Machine-learning estimates, not calculations

[surrogate HSE] ZrHfO4 in Pc, Ca incorporated on the Zr sublattice next to Mg incorporated on the Zr sublattice, long-range-ordered alloy: E_bind (Ca_Zr^× + Mg_Zr^× → (Ca_Zr-Mg_Zr)^×, positive = bound) = 1.32 eV
[ML-estimated HSE] AlN, Ca incorporated on the Al sublattice next to Ta incorporated on the Al sublattice: E_bind (p-type limit, EF = Ev, positive = bound) = -0.09 eV
[ML-HSE] h-BN, Ge incorporated on the B sublattice next to a B vacancy defect: E_bind (Ge_B′ + v_B′′ → (Ge_B-v_B)′′′, positive = bound) = 1.05 eV
[surrogate HSE] C in Fd-3m, substitutional Si next to a N interstitial defect: E_bind (neutral pair from neutral constituents, positive = bound) = 0.29 eV
[ML-predicted HSE] Si, substitutional Al next to a N interstitial defect: E_bind (Al_Si′ + N_i^• → (Al_Si-N_i)^×, positive = bound) = 1.15 eV
[estimated HSE] rutile GeO2 in P42/mnm, Al on Ge's site next to As on O's site: E_bind (neutral pair from neutral constituents, positive = bound) = 1.82 eV
[estimated HSE] InP, Ga incorporated on the P sublattice next to antisite P on the In sublattice: E_bind (p-type limit, EF = Ev, positive = bound) = 0.54 eV
[ML-predicted HSE] fluorite CeO2, Cu incorporated on the Ce sublattice next to Hf incorporated on the Ce sublattice: E_bind (Cu_Ce′ + Hf_Ce^× → (Cu_Ce-Hf_Ce)′, positive = bound) = 0.44 eV